- Cs3Ca2PaS6 in C2/m: ML-DFT-HSE06 estimated E_g (with SOC) 3.21 eV
- MnAl2In2Ga2MoO12 in Pca21: ML-DFT-HSE06 estimated E_g (with SOC) 2.07 eV
- MgSc₆AgGeS₇ in Imma: ML-DFT-HSE06 estimated E_g (with SOC) 0.02 eV
- MgPd3B4 in Cmcm: ML-DFT-r2SCAN estimated E_g (with SOC) 0.01 eV
- Ba2PdH4 in P21/m: ML-DFT-HSE06 estimated E_g (with SOC) 1.95 eV
- Cs₂Li₂ThSe₄ in C2/m: ML-r2SCAN+rVV10 estimated E_g (with SOC) 2.37 eV
- Na₃NbS₄ in P4̄2₁c: ML-r2SCAN+rVV10 estimated E_g (with SOC) 2.49 eV
- CaCTeO₅ in Pbca: ML-DFT-HSE06 estimated E_g (with SOC) 5.32 eV
- KSr₃Y(PO₄)₃F in P3̄: ML-DFT-HSE06 estimated E_g (with SOC) 7.29 eV
- Sc₅Ge₅Te₆Se₈ in P1: ML-r2SCAN+rVV10 estimated E_g (with SOC) 0.00 eV
- K₂SrThS₄ in P2/m: ML-r2SCAN+rVV10 estimated E_g (with SOC) 2.64 eV
- Ca₂Ir₃NBi₄ in P4̄m2: ML-DFT-r2SCAN estimated E_g (with SOC) 0.00 eV